Output of a DFT surrogate (not first-principles results).

- In0.25Ga0.75As0.1875Sb0.8125/Al0.625Ga0.375As0.4375Sb0.5625 interface (substrate: InAs(001)): ML-HSE06 + spin-orbit coupling (remark: this method failed a lab check) electron barrier from the first layer into the second 0.50 eV